# Surrogate-model predictions for real and hypothetical materials

At the ML-r²SCAN+rVV10 level, melt-quenched amorphous sodium silicon oxide (Na0.52Si0.48O1.22) (remark: a learned potential made the glass) shows a density of 2.4 g/cm³.
At the ML-r²SCAN+rVV10 level, melt-quenched amorphous Se-Ti (18 at.% Ti, balance Se) (remark: a learned potential made the glass) shows a density of 4.3 g/cm³.
At the ML-r²SCAN+rVV10 level, melt-quenched amorphous sodium silicon hafnium oxide (Na0.42Si0.35Hf0.23O1.37) (remark: a learned potential made the glass) shows a density of 4.2 g/cm³.
At the ML-r²SCAN+rVV10 level, melt-quenched amorphous zinc aluminum tungsten germanium oxide (Zn0.59Al0.21W0.16Ge0.04O1.465) (remark: a learned potential made the glass) shows a density of 5.4 g/cm³.
At the ML-r²SCAN+rVV10 level, melt-quenched amorphous aluminum titanium strontium oxide (Al0.67Ti0.26Sr0.07O1.595) (remark: a learned potential made the glass) shows a density of 3.5 g/cm³.
At the ML-r²SCAN+rVV10 level, melt-quenched amorphous Se-Te-Ge-In (12 at.% Te, 5 at.% Ge and 3 at.% In, balance Se) (remark: a learned potential made the glass) shows a density of 4.5 g/cm³.
According to ML-r²SCAN+rVV10, melt-quenched amorphous tantalum phosphorus tellurium oxide (Ta0.73P0.19Te0.08O2.46) (remark: a learned potential made the glass) has a density of 6.3 g/cm³.
At the ML-r²SCAN+rVV10 level, amorphous Si94La6 oxynitride with 16% N (remark: a learned potential made the glass) shows a density of 2.7 g/cm³.